Estimates, from a fitted model

Columns: ML-estimated bulk modulus [GPa]; ML-estimated atomic volume Ω [Å³]; ML-estimated Debye temperature [K]; ML-estimated rigidity modulus [GPa]
CeP₂C₂, 61 17.86 320 36.5
SnAs₄S₇, 20 23.4 220 14.3
CoK₄O₃ (cobalt potassium oxide) [#1], 37 20.6 257 12.1
MgO2, 150 9.47 816 93
Mn₂Se₇ (manganese selenide), 39 23.7 216 21.5
Na2OsS4, 24 21.7 208 12.4
CoEu₂Hg₄Se₇ (cobalt europium mercury selenide), 43 26.2 155 17.4
CaBa(GeO3)2, 80 14.59 397 43.4
Ba₂CaCu₂(BiO₄)₂, 65 15.36 300 40.6
Yb₂Si₄N₆C, 170 11.55 616 112
BeCN2, 110 9.60 717 57
Na₄Fe₂W₂O₁₁ (sodium iron tungsten oxide), 110 11.92 420 48.1
Ca₀.₂₈Sr₀.₇₂I₂ (calcium strontium iodide), 18 42.2 132 8.3
Sr₃Ge₇PbS₁₈, 36 23.9 249 18.0
intermetallic LuAl₁₀Ta₂, 120 16.76 478 90
Ce3Si9B36C, 170 10.25 861 126
Sc₀.₉Nd₀.₁BO₃ [#167], 160 10.60 636 67
intermetallic Cr₂Fe, 210 11.80 543 101
Cr₀.₆Te₀.₄ (chromium telluride), 57 18.92 233 28.3
rocksalt DySe, 80 23.2 217 36.0
RbGaGeO₄, 49 16.46 321 25.1
HfOCl₀.₆₅₈Br₀.₀₄₂, 69 16.78 278 42.7
Au₃SnP₆.₂Ge₀.₈, 80 19.88 267 36.1
ZnMg₂B₂N₄, 110 11.77 546 46.8
Hf(SeO₄)₂, 66 13.38 343 36.6
La₂Pd₅Br₂₁ (lanthanum palladium bromide), 15 31.5 129 6.8
Nd5Ti3O7S6, 100 16.75 354 49.6
YSbPdO₅, 160 12.61 450 71
intermetallic Ta₂RuNiSn₂, 160 18.39 327 75
BaDyHg₃PS₈, 41 24.3 195 19.0
Mo₅GeB₂, 270 12.71 484 139
NaEuCl3, 27 26.5 217 12.8